Estimates, from a fitted model

Columns: ML-estimated E_g [eV]; ML-estimated thermal conductivity k [W/(m K)]; ML-estimated shear modulus [GPa]; ML-estimated θ_D [kelvins]; ML-estimated high-frequency dielectric constant
CaAg2GeSe4 1.42 0.485 13.6 172 7.5
P4Na2O11 7.45 2.48 23.6 428 2.33
Ho2ZnSn2S6O 2.02 0.94 27.8 260 6.5
Ba1.2Ca2.8BiAgSe6 1.33 0.490 24.5 219 8.2
EuGa2GeAs4 1.14 2.82 31.9 254 12.3
S0.3Mo0.7O3 3.02 3.39 23.2 322 4.14
AgCS2 2.85 0.92 9.6 182 5.3
indium carbide (In0.05C0.95) 1.94 91 98 800 6.2
lutetium praseodymium vanadium oxide (Lu0.58Pr0.42VO4) 3.44 5.9 48.3 392 3.98
SmHBr0.33I0.67 1.99 1.81 19.9 193 5.3
GdB(TaO4)2 4.87 2.95 73 436 4.34
SrLi2SnSeO7 4.01 1.95 42.0 420 3.08
Ce2.3Sm0.7Ag0.81SnS7 1.70 0.79 29.7 261 6.5
AlAgGeS4 [I-4] 3.08 0.86 20.1 269 5.4
Pd0.92Pb0.08Se2Cl6 1.85 1.32 5.8 142 4.47
potassium mercury selenide (K2Hg3Se4) 1.86 0.427 11.3 137 6.2
erbium manganese tantalum sulfide (ErMnTaS6) 0.93 2.04 30.1 265 9.6
iron ruthenium oxide (FeRuO4) 0.60 12.2 87 559 11.0
BaSb1.6P0.4O6 3.67 2.76 38.3 352 3.12
copper bismuth aluminum selenide (CuBi0.53Al0.47Se2) 1.17 0.82 20.3 208 9.7
Cs2SnI5.7Br0.3 1.27 0.379 5.2 99.9 4.59
Bi2MoI2O13 2.75 1.30 32.2 281 4.83
Sr2HfAs2O9 4.86 1.87 43.4 385 3.15
cesium rhodium oxide (CsRhO2) 1.68 3.97 20.1 215 4.33
chromium palladium oxide (Cr0.2Pd0.8O2) 0.50 7.6 44.9 366 10.3
RbHS 4.42 1.53 7.0 175 2.84
aluminum copper telluride (Al3CuTe5) 2.09 3.70 21.3 223 7.2
Al0.2B0.8P 2.07 90 119 819 8.6
OTeZn 1.90 2.02 22.5 243 7.4
GdH2N0.8V0.2O5 4.07 1.46 22.5 340 3.20
CsIn2S7Tb 2.39 0.92 15.9 210 5.1
Cu1.85Zn0.66Cd0.44GeS4.1 2.04 2.04 31.1 321 6.7